## Fm-3m NiSi2(111) on C2/m Ga4GeO8(20-1)
ML-r2SCAN+rVV10 with HSE06 band edges results
remark: this method failed a lab check
electron barrier height: -0.03 eV

## film of body-centered cubic tungsten(110) on zircon-type thorium silicate (110), coincidence cell 3
ML-r2SCAN+rVV10 with HSE06 band edges results
remark: this method failed a lab check
electron barrier height: 2.13 eV

## Ti2SiN4 in C2/m
ML-r2SCAN results
electronic dielectric constant: 10.7

## amorphous Ga19Mg14S67
ML-r2SCAN+D3 results
remark: a learned potential made the glass
formation energy: -0.68 eV per atom

## lead cadmium selenide (Pb15CdSe16) in Im-3m, (321) surface plane
ML-r2SCAN results
γ_surf: 0.30 J m-2

## hexagonal AuSn(10-11)/face-centered cubic aluminum(110) junction
ML-r2SCAN+rVV10 results
remark: this method failed a lab check
work of separation W_sep: 1.96 J m-2

## film of orthorhombic BaPd(010) on tetragonal BaZrN2(001)
ML-r2SCAN+rVV10 with HSE06 band edges results
remark: this method failed a lab check
electron barrier height: 0.28 eV

## β-Al0.25Ga1.75O3/β-Al1.25In0.25Ga0.5O3 on β-In0.25Ga1.75O3(001)
an ML model of a dielectric-dependent hybrid + SOC results
remark: this method failed a lab check
conduction band offset of the second layer with respect to the first layer: 0.48 eV

## A15 W, dilute Mn solute
ML-r2SCAN results
impurity solution energy relative to its pure element: 0.48 eV

## thallium radium bismuth oxide (TlRa2BiO6) in I4/m
ML-r2SCAN results
static dielectric constant κ: 27.2

## SrFe2 in Imma
ML-r2SCAN results
electrical resistivity at 300 K: 52 micro-ohm cm

## a-La0.9Al0.1O1.5 on a 4H-SiC substrate
ML-r2SCAN with hybrid band edges results
remark: a learned potential made the glass; this method failed a lab check
ΔEc (insulator relative to the semiconductor): 0.33 eV

## scandium tin telluride (Sc7Sn2Te2) in Imm2, Sn and Te on each other's sites, charge: 0
ML-r2SCAN results
site-exchange energy for two neighboring atoms: 0.33 eV

## interface of gallium phosphide with Al0.5Ga0.5As0.6875Sb0.3125, pseudomorphic on GaP(001)
ML-HSE06 + SOC results
remark: this method failed a lab check
conduction band offset of the second layer with respect to the first layer: -0.38 eV

## K2AsP2S7 in C2/m
ML-r2SCAN+rVV10 results
me*: 1.54 m0

## magnesium mercury telluride (Mg3HgTe4) in P-43m, sodium-on-mercury substitution (NaHg)
an ML model of the study of a defect (r2SCAN+rVV10, against HSE06's band edges, with one trapped carrier's self-interaction removed) results
remark: further charges may be stable
energy of formation of the defect with the Fermi energy at the gap centre, in the growth limit that favours it: 0.67 eV

## CaB2O4 in Pbcn, (010) surface plane, from the bulk band edges
ML-r2SCAN results
valence band maximum below the vacuum level: 6.95 eV

## NaNbO3/BaHf0.5Sn0.5O3 on Ba0.5Pb0.5Hf0.5Ti0.5O3(001)
an ML model of a dielectric-dependent hybrid + SOC results
remark: this method failed a lab check
valence band offset of the first layer with respect to the second layer: 0.70 eV

## monolayer SnS2 on Ru(10-10)
ML-r2SCAN+rVV10 with HSE06 band edges results
remark: this method failed a lab check
electron barrier height: 0.83 eV

## interface between zirconium digermanide and aluminum nitride (000-1)
ML-r2SCAN with HSE06 band edges results
remark: this method failed a lab check
electron barrier height: 2.67 eV

## Mg-Pt-Y compound Mg6PtY2 in Immm
ML-r2SCAN results
predicted Eg: 0.00 eV

## amorphous As42S58
ML-r2SCAN+rVV10 results
remark: a learned potential made the glass
formation energy: -0.06 eV per atom

## Fe-Co-Mg compound FeCo6Mg3 in P21/m, (010) surface plane
ML-r2SCAN results
work function φ: 4.27 eV

## Cs-K-Cd-Sn compound Cs3KCd2Sn2 in P3m1
ML-r2SCAN results
me*: 0.52 m0